Machine-learning estimates, not calculations

Q: What does surrogate HSE06 give for a complex of the Ga vacancy and substitutional Mg on the Ga site at nearest-neighbour separation in wurtzite GaN (remark: shallow levels aren't counted)?
A: The ε(-1/-2) above the valence band maximum is 1.76 eV.

Task: estimate the ML-predicted HSE06 result for an extra Cu atom between lattice sites immediately neighbouring the W-on-Zr substitution in monoclinic ZrO2 (remark: shallow levels aren't counted).
Answer: +3/+2 transition level relative to the CBM (downward) 2.44 eV

Q: What does estimated r2SCAN give for the 0 state of the interstitial Fe atom in Al2O3 (R-3c) (corundum)?
A: The migration barrier is 2.08 eV.

Q: What does ML-predicted HSE06 give for an extra Mn atom between lattice sites and Zn occupying one Si site side by side in silicon?
A: The complex binding energy, Zn_Si(-1) + Mn_i(+1) → Zn_Si–Mn_i(0) is 2.01 eV.